Surrogate-model predictions

Task: estimate the estimated r²SCAN+rVV10 result for Pm-3n Nb3Ge(110) on Pm-3m HoTl(110).
Answer: ideal work of separation (W_sep) 3.14 J/m2

Q: What does estimated r²SCAN+rVV10 give for hexagonal CdS (10-10) with a Bi2MgO6 (100) overlayer?
A: The ideal work of separation (W_sep) is 1.19 J/m2.

Task: estimate the estimated r²SCAN+rVV10 result for a TiN (001)/VSi2 (11−21) stack (remark: this method has passed no lab check, and failed one on pairs that react).
Answer: separation work 1.95 J/m2

Q: What does estimated r²SCAN+rVV10 give for cubic TaN (100) with a LaSn3 (100) overlayer?
A: The ideal work of separation (W_sep) is 1.52 J/m2.

Q: What does estimated r²SCAN+rVV10 give for SrTiO3 (100) with a Hf3Te2 (001) overlayer (remark: this method failed a lab check: work of separation)?
A: The ideal work of separation (W_sep) is 0.43 J/m2.

Task: estimate the estimated r²SCAN+rVV10 result for MgPd (111) with a bcc W (100) overlayer.
Answer: ideal work of separation (W_sep) 4.04 J/m2

Task: estimate the estimated r²SCAN+rVV10 result for CuGaSe2 (101) with a CuInS2 (101) overlayer.
Answer: ideal work of separation (W_sep) 1.13 J/m2

Task: estimate the estimated r²SCAN+rVV10 result for I4/mmm TiGa3(112) on I4/mcm Zr2Si(101).
Answer: ideal work of separation (W_sep) 3.17 J/m2

Task: estimate the estimated r²SCAN+rVV10 result for P-3m1 Ta2C(0001) on R-3c NdAlO3(11-20) (remark: this method failed a lab check: work of separation).
Answer: ideal work of separation (W_sep) 2.42 J/m2

Q: What does estimated r²SCAN+rVV10 give for PdSi (111) with a PdGe (111) overlayer?
A: The ideal work of separation (W_sep) is 2.55 J/m2.

Q: What does estimated r²SCAN+rVV10 give for Ir(001) on NaCl(110) (rock salt structure) (remark: this method failed a lab check: a work of adhesion's change between two substrates)?
A: The separation work is 0.81 J/m2.

Q: What does estimated r²SCAN+rVV10 give for C2/c LaNbO4(22-1) on I4/mmm Ca4As2O(001)?
A: The ideal work of separation (W_sep) is 0.87 J/m2.

Task: estimate the estimated r²SCAN+rVV10 result for tetragonal PbTiO3 (100) with an IrGe4 (10-10) overlayer (remark: this method failed a lab check: work of separation).
Answer: ideal work of separation (W_sep) 0.91 J/m2

Task: estimate the estimated r²SCAN+rVV10 result for ZrS2 (0001) with a BaWO4 (101) overlayer.
Answer: ideal work of separation (W_sep) 0.26 J/m2

Q: What does estimated r²SCAN+rVV10 give for trigonal La2O3 (01-11) with a GaAs (110) overlayer?
A: The ideal work of separation (W_sep) is 0.63 J/m2.

Q: What does estimated r²SCAN+rVV10 give for P6/mmm TiB2(10-11) on Fm-3m BaO(100) (remark: this method failed a lab check: work of separation)?
A: The ideal work of separation (W_sep) is 1.15 J/m2.

Task: estimate the estimated r²SCAN+rVV10 result for Mo3Te4 (10-11) with a HoTl (110) overlayer.
Answer: ideal work of separation (W_sep) 1.56 J/m2

Task: estimate the estimated r²SCAN+rVV10 result for Ba3TiS5 (001) with a NbP (001) overlayer (remark: this method failed a lab check: work of separation).
Answer: ideal work of separation (W_sep) 1.25 J/m2

Q: What does estimated r²SCAN+rVV10 give for Al (111) with an Ir3Si (110) overlayer?
A: The ideal work of separation (W_sep) is 5.51 J/m2.

Q: What does estimated r²SCAN+rVV10 give for NaI (100) with an IrSi (101) overlayer (remark: this method failed a lab check: work of separation)?
A: The ideal work of separation (W_sep) is 0.35 J/m2.

Q: What does estimated r²SCAN+rVV10 give for MoB2 (10-14) with a Sb (0001) overlayer?
A: The ideal work of separation (W_sep) is 1.2 J/m2.

Q: What does estimated r²SCAN+rVV10 give for P63/mmc WB2(0001) on Fm-3m TaN(100)?
A: The ideal work of separation (W_sep) is 3.95 J/m2.

Q: What does estimated r²SCAN+rVV10 give for HgPo (100) with an Os (10-10) overlayer?
A: The ideal work of separation (W_sep) is 2.37 J/m2.

Q: What does estimated r²SCAN+rVV10 give for CsH (110) with an AgInTe2 (110) overlayer?
A: The ideal work of separation (W_sep) is 0.92 J/m2.

Task: estimate the estimated r²SCAN+rVV10 result for Li2O (111) with a rhombohedral Ga2O3 (0001) overlayer.
Answer: ideal work of separation (W_sep) 1.64 J/m2

Task: estimate the estimated r²SCAN+rVV10 result for Sr3BiN (100) with an Al (100) overlayer (remark: this method failed a lab check: work of separation).
Answer: ideal work of separation (W_sep) 1.34 J/m2

Q: What does estimated r²SCAN+rVV10 give for K2O (111) with a NaMgF3 (010) overlayer?
A: The ideal work of separation (W_sep) is 0.68 J/m2.

Q: What does estimated r²SCAN+rVV10 give for P63/mmc Tc(10-11) on P4/mmm CoPt(101)?
A: The ideal work of separation (W_sep) is 4.78 J/m2.

Q: What does estimated r²SCAN+rVV10 give for PtP2 (100) with a NaBr (100) overlayer?
A: The ideal work of separation (W_sep) is 0.37 J/m2.

Q: What does estimated r²SCAN+rVV10 give for P63/mmc Cd(0001) on Fm-3m Na2S(110) (remark: this method failed a lab check: work of separation)?
A: The ideal work of separation (W_sep) is 0.5 J/m2.

Q: What does estimated r²SCAN+rVV10 give for a Pt (001)/CoSi2 (110) stack (remark: this method has passed no lab check, and failed one on pairs that react)?
A: The separation work is 4.75 J/m2.

Task: estimate the estimated r²SCAN+rVV10 result for AlB2-type YSi2 (10-11) with a hexagonal NbN (10-10) overlayer.
Answer: ideal work of separation (W_sep) 1.8 J/m2